Output of a DFT surrogate for known or invented materials.

Calculations on amorphous B60Fe40 oxide with ML-r2SCAN (remark: a learned potential made the glass) yield a low-frequency dielectric constant of 7.29. With ML-r2SCAN, we obtain for Ga₂O₃-TiO₂-GeO₂ glass (37.1 mol% TiO₂ and 20 mol% GeO₂, balance Ga₂O₃) (remark: a learned potential made the glass) a low-frequency dielectric constant of 13.4. Calculations on TiO₂-Ta₂O₅-Bi₂O₃ glass (28.7 mol% Ta₂O₅ and 4.7 mol% Bi₂O₃, balance TiO₂) with ML-r2SCAN (remark: a learned potential made the glass) yield a low-frequency dielectric constant of 24.8. Calculations on amorphous Si41Al36Nb23 oxide with ML-r2SCAN (remark: a learned potential made the glass) yield a low-frequency dielectric constant of 7.22. With ML-r2SCAN, we obtain for amorphous Se76Zr24 oxynitride with 19% N (remark: a learned potential made the glass) a low-frequency dielectric constant of 11.9. Calculations on TiO₂-doped CaO glass (17 mol% TiO₂) with ML-r2SCAN (remark: a learned potential made the glass) yield a low-frequency dielectric constant of 14.8. With ML-r2SCAN, we obtain for Si₀.₆₅Zr₀.₁₈Al₀.₁₇O₀.₅₉N₀.₈₈ glass (remark: a learned potential made the glass) a low-frequency dielectric constant of 10.6. With ML-r2SCAN, we obtain for amorphous Si25Te65Sn10 (remark: a learned potential made the glass) a low-frequency dielectric constant of 17.4. Calculations on amorphous Ti38Hf26Fe19Al17 oxide with ML-r2SCAN (remark: a learned potential made the glass) yield a low-frequency dielectric constant of 19.6. Calculations on Al₂O₃-HfO₂-ZrO₂ glass (28.2 mol% Al₂O₃ and 19.2 mol% ZrO₂, balance HfO₂) with ML-r2SCAN (remark: a learned potential made the glass) yield a low-frequency dielectric constant of 15.4. Calculations on Si₄₉Te₄₀Se₁₁ glass with ML-r2SCAN (remark: a learned potential made the glass) yield a low-frequency dielectric constant of 10.5. Calculations on amorphous Zn93Zr7 oxynitride with 50% N with ML-r2SCAN (remark: a learned potential made the glass) yield a low-frequency dielectric constant of 15.3. Calculations on Lu₂O₃-SiO₂ glass (42.5 mol% SiO₂, balance Lu₂O₃) with ML-r2SCAN (remark: a learned potential made the glass) yield a low-frequency dielectric constant of 12.2. Calculations on amorphous Ti40As12Se40S8 with ML-r2SCAN (remark: a learned potential made the glass) yield a low-frequency dielectric constant of 21.3. With ML-r2SCAN, we obtain for Al₂O₃-ZnO-ZrO₂ glass (29.3 mol% ZrO₂ and 27.4 mol% Al₂O₃, balance ZnO) (remark: a learned potential made the glass) a low-frequency dielectric constant of 13.5. Calculations on Se₇₆W₂₄ glass with ML-r2SCAN (remark: a learned potential made the glass) yield a low-frequency dielectric constant of 11.1.